Surrogate-model predictions

With ML-HSE06, on the structure from r²SCAN+rVV10, we obtain for CaThP2 (R-3m) a high-frequency dielectric constant (HSE06) of 10.